Estimated by a model fitted to DFT

{"formula": "cubic SiGe(110) deposited on trigonal lanthanum oxyselenide (0001)", "xc": "surrogate r2SCAN+rVV10", "work of separation per unit area [J/m^2]": 0.94}
{"formula": "tetragonal Pd4Se(100) deposited on cubic iridium(110)", "xc": "surrogate r2SCAN+rVV10", "work of separation per unit area [J/m^2]": 4.23}
{"formula": "cubic potassium bromide (100) deposited on monoclinic SrBi2O4(100)", "xc": "surrogate r2SCAN+rVV10", "work of separation per unit area [J/m^2]": 0.23}
{"formula": "P63/mcm Y5Ge3(0001) on P63/mmc Tc(0001)", "xc": "surrogate r2SCAN+rVV10", "work of separation per unit area [J/m^2]": 3.14}
{"formula": "cubic yttrium hexaboride (111) deposited on cubic potassium hexachloropalladate(IV) (111)", "xc": "surrogate r2SCAN+rVV10", "remark": "this method failed a lab check: work of separation", "work of separation per unit area [J/m^2]": 0.9}
{"formula": "bcc tantalum(110) deposited on orthorhombic Pd7Se4(010)", "xc": "surrogate r2SCAN+rVV10", "work of separation per unit area [J/m^2]": 3.86}
{"formula": "L-Mg2NF(101) deposited on cubic beryllium sulfide (110)", "xc": "surrogate r2SCAN+rVV10", "work of separation per unit area [J/m^2]": 0.67}
{"formula": "titanium disilicide (010) (Fddd) deposited on cubic rhodium silicide (111)", "xc": "surrogate r2SCAN+rVV10", "work of separation per unit area [J/m^2]": 3.75}
{"formula": "hexagonal zirconium(10-10) deposited on orthorhombic AlGaN2(100) [wurtzite (11-20)]", "xc": "surrogate r2SCAN+rVV10", "remark": "this method failed a lab check: work of separation", "work of separation per unit area [J/m^2]": 3.1}
{"formula": "tetragonal NbPd3(112) deposited on tetragonal pentatungsten trisilicide (110)", "xc": "surrogate r2SCAN+rVV10", "work of separation per unit area [J/m^2]": 4.24}
{"formula": "hexagonal NbAu2(11-20) deposited on fcc aluminum(110)", "xc": "surrogate r2SCAN+rVV10", "work of separation per unit area [J/m^2]": 3}
{"formula": "silver(111) deposited on Si-terminated ruthenium monosilicide (111)", "xc": "surrogate r2SCAN+rVV10", "remark": "this method has passed no lab check, and failed one on pairs that react", "interface separation energy [J/m^2]": 2.3}
{"formula": "trigonal platinum diselenide (0001) deposited on D022 NbGa3(001)", "xc": "surrogate r2SCAN+rVV10", "work of separation per unit area [J/m^2]": 1.18}
{"formula": "Bi(0001) on In2O3(0001) (corundum structure)", "xc": "surrogate r2SCAN+rVV10", "remark": "this method failed a lab check: a work of adhesion's change between two substrates", "interface separation energy [J/m^2]": 0.57}
{"formula": "cubic lutetium monosulfide (100) deposited on tetragonal Ba2ZnN2(001)", "xc": "surrogate r2SCAN+rVV10", "remark": "this method failed a lab check: work of separation", "work of separation per unit area [J/m^2]": 0.66}
{"formula": "Fm-3m LiH(100) on P-1 Nb2Se9(001)", "xc": "surrogate r2SCAN+rVV10", "work of separation per unit area [J/m^2]": 0.3}